Surrogate-model predictions

crystal	functional	remark	ideal work of separation (W_sep) [J/m^2]
tetragonal CuGaS₂(110)/tetragonal Cu₂HgGeS₄(110) interface	ML-predicted r²SCAN+rVV10	-	0.97
P4/nmm PaAs2(001) on Fd-3m LiZn(100)	ML-predicted r²SCAN+rVV10	-	1.28
anti-K2NiF4-type Ca₄P₂O(110)/M-GdNbO₄(22-1) interface	ML-predicted r²SCAN+rVV10	-	0.9
P63/mmc Ru2B3(10-12) on Fm-3m Ca(111)	ML-predicted r²SCAN+rVV10	-	2.87
hexagonal WN(10-10)/tetragonal Mo₂B(101) interface	ML-predicted r²SCAN+rVV10	-	3.23
hexagonal Sr(10-10)/orthorhombic Ti₃B₄(001) interface	ML-predicted r²SCAN+rVV10	-	1.14
tetragonal CoPt(100)/orthorhombic Mo₂C(111) interface	ML-predicted r²SCAN+rVV10	-	4.23
P63/mmc Ti3AlC2(0001) on P213 CoSi(100)	ML-predicted r²SCAN+rVV10	-	4.52
Pnma Pt3Ge2(001) on Pnma CuSbS2(001)	ML-predicted r²SCAN+rVV10	this method failed a lab check: work of separation	0.84
TiAl3-type NbGa₃(001)/cubic InAs(100) interface	ML-predicted r²SCAN+rVV10	this method failed a lab check: work of separation	2.13
rhombohedral B₁₃C₂(0001)/monoclinic Pd₇Se₂(100) interface	ML-predicted r²SCAN+rVV10	-	3.64
orthorhombic Cs₂P₃(001)/hexagonal WSe₂(0001) interface	ML-predicted r²SCAN+rVV10	-	0.21
cubic YP(100)/γ-Ni(110) interface	ML-predicted r²SCAN+rVV10	-	2.6
rock-salt NbN(100)/cubic KBr(100) interface	ML-predicted r²SCAN+rVV10	this method failed a lab check: work of separation	0.38
fcc Cu(100)/orthorhombic Ti₆Ge₅(010) interface	ML-predicted r²SCAN+rVV10	-	3.01
sulvanite-type Cu₃TaTe₄(100)/B1 MgO(100) interface	ML-predicted r²SCAN+rVV10	-	0.61